## ZrSe2 monolayer on an Ag(111) electrode
ML-r2SCAN+rVV10 results
unrelaxed work of separation W_sep: 0.8 J m-2

## Fe3O3(VO4) in R3m
ML-r2SCAN+U results
remark: without LO-TO splitting
top zone-centre optical mode: 930 cm⁻¹

## Cr3SiB4(114) surface in Pmmm, No. 47
ML-r²SCAN results
work function φ: 4.8 eV

## AlGaAs (Al fraction 0.3125)/InAlP (In fraction 0.5) on a (001) ZnSe0.9375Te0.0625 substrate
ML-HSE06 with spin–orbit coupling results
remark: this method failed a lab check
conduction band offset ΔE_c (positive if lower in Al0.3125Ga0.6875As): -0.1 eV

## Mo3Ga2N in P4132, No. 213, Mo–Ga antisite pair, charge: 0
ML-r²SCAN results
formation energy of a pair of neighbouring anti-site defects: 1.9 eV

## pyrite-type PdSb2(100)/zircon-type NbBO4(110) Schottky contact
ML-r2SCAN+rVV10 with HSE06 band edges results
remark: this method failed a lab check
electron injection barrier: 0.6 eV

## CaAu2ZnGa2 in P-3m1, No. 164
ML-r²SCAN results
formation enthalpy: -0.5 eV per atom

## Ti2H15C25Cl3O11 in R3m, No. 160
ML-r2SCAN+rVV10 results
incompressibility: 18 GPa

## YFe2RuO6 in Cmcm
ML-r2SCAN+U results
formation enthalpy: -2.1 eV per atom

## a-Ti26Ta15Sb20Se39 (at.%)
ML-r2SCAN+rVV10 results
remark: a learned potential made the glass
formation energy per atom: -0.6 eV per atom

## a-Ti0.9Sn0.1O2 deposited on GaN
ML-r2SCAN with hybrid band edges results
remark: a learned potential made the glass; this method failed a lab check
conduction band offset ΔE_c (positive if lower in GaN): 0.5 eV

## Li9Y3SnGe2S12 in P21, Li vacancy
ML-DD-RSH-CAM results
remark: further charges may be stable
(-/0) charge transition level above the VBM: 0.4 eV